Surrogate-model predictions

## TmAu (100) [Pm3̄m] deposited on Ti₅Al₂C₃ (0001) [R3̄m]
ML-estimated r2SCAN+rVV10 results
work of separation: 3.6 J/m²

## Pmmn Ag3Sn(100) on F-43m GaSb(110)
ML-estimated r2SCAN+rVV10 results
remark: this method failed a lab check: work of separation
work of separation: 1.1 J/m²

## LaMg₂ (111) [Fd3̄m] deposited on MgAu (111) [Pm3̄m]
ML-estimated r2SCAN+rVV10 results
work of separation: 2.3 J/m²

## Fm-3m K2Se(110) on R-3 BiI3(01-12)
ML-estimated r2SCAN+rVV10 results
work of separation: 0.6 J/m²

## F-43m NiMnSb(111) on Fm-3m ZrO2(110)
ML-estimated r2SCAN+rVV10 results
remark: this method failed a lab check: work of separation
work of separation: 2.1 J/m²

## MoP (0001) [P6̄m2] deposited on Bi₂TeO₅ (100) [Aem2]
ML-estimated r2SCAN+rVV10 results
remark: this method failed a lab check: work of separation
work of separation: 2.6 J/m²

## SmRh (111) [Pm3̄m] deposited on Pt (111) [Fm3̄m]
ML-estimated r2SCAN+rVV10 results
work of separation: 3.9 J/m²

## P-3m1 MgI2(0001) on I41/amd ThCl4(101)
ML-estimated r2SCAN+rVV10 results
work of separation: 0.2 J/m²

## P63/mmc MoTe2(0001) on Pnma SrCaSi(001)
ML-estimated r2SCAN+rVV10 results
work of separation: 0.7 J/m²

## TiIr₃ (100) [Pm3̄m] deposited on Pd₃Sn (100) [Pm3̄m]
ML-estimated r2SCAN+rVV10 results
work of separation: 5.5 J/m²

## Fm-3m Ni(110) on Pmna PdP2O6(010)
ML-estimated r2SCAN+rVV10 results
remark: this method failed a lab check: work of separation
work of separation: 1.1 J/m²

## MoTe₂ (001) [P2₁/m] deposited on HfSi₂ (001) [Cmcm]
ML-estimated r2SCAN+rVV10 results
work of separation: 0.6 J/m²

## Fm-3m TaN(100) on I4/mmm SrGa4(103)
ML-estimated r2SCAN+rVV10 results
work of separation: 1.3 J/m²

## Ni₃B (010) [Pnma] deposited on Ni (100) [Fm3̄m]
ML-estimated r2SCAN+rVV10 results
work of separation: 4.4 J/m²

## Pd₄S (001) [P4̄2₁c] deposited on Bi₂Te₂Se (0001) [R3̄m]
ML-estimated r2SCAN+rVV10 results
remark: this method failed a lab check: work of separation
work of separation: 1.5 J/m²

## Zr₅Te₄ (100) [I4/m] deposited on GaP (110) [F4̄3m]
ML-estimated r2SCAN+rVV10 results
remark: this method failed a lab check: work of separation
work of separation: 1 J/m²

## AuSn (101̄0) [P6₃/mmc] deposited on Hf₃Si₂ (100) [P4/mbm]
ML-estimated r2SCAN+rVV10 results
work of separation: 2.7 J/m²

## CdSiAs₂ (110) [I4̄2d] deposited on AlGaAs₂ (100) [P4̄m2] [zincblende (110)]
ML-estimated r2SCAN+rVV10 results
work of separation: 1.7 J/m²

## Fm-3m Rb2SnCl6(111) on P42/nmc ZrO2(101)
ML-estimated r2SCAN+rVV10 results
work of separation: 0.4 J/m²

## YbIn (111) [Pm3̄m] deposited on LuRh₂ (111) [Fd3̄m]
ML-estimated r2SCAN+rVV10 results
work of separation: 3.4 J/m²

## Fm-3m Ag(110) on P63/m Nb3Se4(10-10)
ML-estimated r2SCAN+rVV10 results
work of separation: 1.2 J/m²

## Pd(001) on AlN(11−20) (wurtzite structure)
ML-estimated r2SCAN+rVV10 results
remark: this method failed its lab check
work of separation: 2.5 J/m²

## Fm-3m Ac(100) on Fm-3m Pt(110)
ML-estimated r2SCAN+rVV10 results
work of separation: 4.7 J/m²

## Ba₂PdF₆ (100) [Cmce] deposited on TmOI (001) [P4/nmm]
ML-estimated r2SCAN+rVV10 results
work of separation: 0.2 J/m²

## Ti (0001) [P6₃/mmc] deposited on MgCl₂ (0001) [P3̄m1]
ML-estimated r2SCAN+rVV10 results
remark: this method failed a lab check: work of separation
work of separation: 0.3 J/m²

## ScPt₃ (100) [Pm3̄m] deposited on LaRu₂ (111) [Fd3̄m]
ML-estimated r2SCAN+rVV10 results
work of separation: 3.4 J/m²

## Tm (101̄1) [P6₃/mmc] deposited on In (101) [I4/mmm]
ML-estimated r2SCAN+rVV10 results
work of separation: 2.3 J/m²

## PbBr₂ (100) [Pnma] deposited on LaP (100) [Fm3̄m]
ML-estimated r2SCAN+rVV10 results
work of separation: 0.8 J/m²

## Nd₂O₂Se (011̄1) [P3̄m1] deposited on MgGeP₂ (001) [I4̄2d]
ML-estimated r2SCAN+rVV10 results
work of separation: 0.8 J/m²

## Pm-3m YbIn(111) on F-43m AgI(111)B
ML-estimated r2SCAN+rVV10 results
remark: this method failed a lab check: work of separation
work of separation: 1.1 J/m²

## I4/mmm BaO2(001) on P4/nmm CaHBr(001)
ML-estimated r2SCAN+rVV10 results
work of separation: 0.4 J/m²

## CsPbCl₃ (100) [Pm3̄m] deposited on BAs (110) [F4̄3m]
ML-estimated r2SCAN+rVV10 results
work of separation: 0.4 J/m²